At the ML-r²SCAN level, Sr2Pd4GeAs3 (P-4m2) shows a R at the reflectance dip of 21 %.

According to ML-r²SCAN, Sc2AlAs3 (P-4m2) has a R at the reflectance dip of 40 %.

According to ML-r²SCAN, Ti2Ag9Pd (P4/mmm) has a R at the reflectance dip of 53 %.

According to ML-r²SCAN, Ti6C2OP3 (C2/m) has a R at the reflectance dip of 42 %.

According to ML-r²SCAN, Pd5Pt2Cu4 (C2/m) has a R at the reflectance dip of 58 %.

At the ML-r²SCAN level, YFeIr4 (F-43m) shows a R at the reflectance dip of 65 %.

At the ML-r²SCAN level, Sr2Pt4ZnBi3 (P-4m2) shows a R at the reflectance dip of 39 %.

According to ML-r²SCAN, TiIrRu3Rh7 (C2/m) has a R at the reflectance dip of 72 %.